Surrogate-model predictions

When the As_O-Na_i pair in α-Al2O3 is calculated with ML-HSE06, the Fermi-level-dependent binding energy at mid-gap is 0.82 eV. When the nearest-neighbour pair of interstitial Cr and Be substituting for In in InGaZnO4 (P2/m) (an ordered alloy) is calculated with ML-HSE06, the charge-conserving binding energy for Be_In(-1) + Cr_i(+3) → Be_In–Cr_i(+2) is 2.53 eV. When one Al atom in place of a host C atom and the Mo_C substitutional defect side by side in diamond is calculated with ML-HSE06, the binding energy with pair and constituents neutral is 3.65 eV. We ran ML-estimated HSE06 on Ag substituting for Si directly beside substitutional P on the Si site in diamond cubic Si and found that its complex binding energy for total charge +1 is 0.68 eV.